ML-r2SCAN gives Pa2Cr3O10 (#12) (remark: without LO-TO splitting) an ω_max(Γ) of 731 cm⁻¹. ML-HSE06+SOC gives an InAs/In0.8125Ga0.1875As0.375P0.625 heterostructure, coherently strained to (001)-oriented GaSb (remark: this method failed a lab check) a conduction band step from InAs to In0.8125Ga0.1875As0.375P0.625 of 0.30 eV.